Estimates for ideal, clean interfaces

| Compound | Method | Remark | Work per unit area to separate the interface into two free surfaces [J/m^2] |
|---|---|---|---|
| film of ScSb(100) (Fm3̄m) on WC(101̄0) (P6̄m2) | surrogate r²SCAN+rVV10 | - | 1.85 |
| film of Ta₂AlC(0001) (P6₃/mmc) on RbAlF₄(100) (P4/mbm) | surrogate r²SCAN+rVV10 | this method failed a lab check: work of separation | 0.82 |
| film of ZrH₂(101) (I4/mmm) on CaTiO₃(010) (Pnma) | surrogate r²SCAN+rVV10 | this method failed a lab check: work of separation | 1.54 |
| film of CaTi₂O₄(010) (Cmcm) on CuAu(110) (P4/mmm) | surrogate r²SCAN+rVV10 | - | 2.06 |
| C2/m Pt3Si(11-1) on P-3m1 ZrS2(0001) | surrogate r²SCAN+rVV10 | this method failed a lab check: work of separation | 0.91 |
| Pmmn RuB2(110) on P21/m Bi2In4S9(001) | surrogate r²SCAN+rVV10 | this method failed a lab check: work of separation | 1.75 |
| film of InSb(110) (F4̄3m) on ScVO₄(101) (I4₁/amd) | surrogate r²SCAN+rVV10 | - | 0.45 |
| film of 4H SiC(0001)A on Ba₄Ta₂O₉(0001) (P6₃/m) | surrogate r²SCAN+rVV10 | - | 0.89 |